ML-r2SCAN0 gives SrZnO2 (R-3m) a static k value of 7.1.
ML-r2SCAN+rVV10 with HSE06 band edges gives the cubic SrS (100)/tetragonal AgLaOS (001) heterojunction a valence-band offset (SrS minus AgLaOS) of -1.04 eV.